Task: estimate the ML-r2SCAN meta-GGA result for Ti3SiC2 on ZnS(110).
Answer: interface energy -1.43 J/m²